Estimated by a model fitted to DFT

Compound  Functional  Remark  Result
tetragonal AgAlSe₂(103) with a tetragonal CuInSe₂(103) overlayer  surrogate r²SCAN+rVV10  -  work of interfacial separation 1.2 J/m2
P4/mmm CoPt(100) on P63/mmc Ti2AlC(0001)  surrogate r²SCAN+rVV10  -  work of interfacial separation 5.2 J/m2
orthorhombic Zn₂SnO₄(010) [spinel (110)] with a cubic InAs(110) overlayer  surrogate r²SCAN+rVV10  -  work of interfacial separation 1.6 J/m2
cubic Na₂Se(111) with a fcc Rh(111) overlayer  surrogate r²SCAN+rVV10  this method failed a lab check: work of separation  work of interfacial separation 0.8 J/m2
hexagonal ZnO(10-10) with a rhombohedral Y₂C(0001) overlayer  surrogate r²SCAN+rVV10  this method failed a lab check: work of separation  work of interfacial separation 3.1 J/m2
cubic V₃Sb(111) with a hexagonal Ti₂GaC(0001) overlayer  surrogate r²SCAN+rVV10  -  work of interfacial separation 3.9 J/m2
Pt(001)/ZrO2-terminated BaZrO₃(001) interface  surrogate r²SCAN+rVV10  this method failed a lab check: a work of adhesion's change between two substrates  work of separation (WoS) 1.6 J/m2
CrB-type TaB(010) with a δ-Ni₂Si(100) overlayer  surrogate r²SCAN+rVV10  -  work of interfacial separation 5.5 J/m2